{"formula": "CoAl(110) on BN(0001) (layered boron nitride structure)", "xc": "ML-r²SCAN+rVV10 with HSE06 band edges", "electron barrier [eV]": 3.7}
{"formula": "Y4AsTeSe2", "sg": "P2/m, monoclinic", "xc": "ML-r²SCAN+rVV10", "shear modulus [GPa]": 45}
{"formula": "amorphous silicon barium oxynitride (Si₀.₅₈Ba₀.₄₂O₁.₄₂N₀.₁₀₇)", "xc": "ML-r²SCAN+rVV10", "remark": "a learned potential made the glass", "density [g/cm³]": 4.0}
{"formula": "(112)-oriented ZrVFe surface", "sg": "Imma, orthorhombic", "xc": "ML-r2SCAN", "adsorption energy of CO by r2SCAN [eV]": -3.2}